Y2RhSe (R-3m), neutral selenium vacancy defect (Vac_Se), Se-rich / ML-DFT-r2SCAN / formation enthalpy: 4.3 eV
W3Co on an amorphous HfO2 substrate, with 7 O/nm² at the interface / ML-DFT-r2SCAN (remark: a learned potential made the glass) / W_sep (unrelaxed): 2.6 J m-2